compound & space group & case & theory & result \\
\hline
trigonal magnesium bismuthate & P-31m & Bi_Mg + Mg_Bi antisite pair, charge: 0 & ML-r²SCAN & energy to exchange two nearby atoms 1.87 eV \\
trigonal Ca2Ni3PtSi4 & P3m1 & - & ML-r²SCAN & plasma frequency 5.02 eV \\